Surrogate-model predictions

{"formula": "Pb2O3 (10-1) on top of InGaO3 (0001)", "xc": "ML-r2SCAN+rVV10", "work of separation [J/m2]": 1.21}
{"formula": "Cr(110) on NiSi(111) (MnP structure)", "xc": "ML-r2SCAN+rVV10", "remark": "this method has passed no lab check, and failed one on pairs that react", "work of separation [J/m2]": 4.18}
{"formula": "Cr3Si (110) on top of TmTl (111)", "xc": "ML-r2SCAN+rVV10", "work of separation [J/m2]": 3.24}
{"formula": "Cr5B3 (001) on top of HfMo2 (100)", "xc": "ML-r2SCAN+rVV10", "work of separation [J/m2]": 5.63}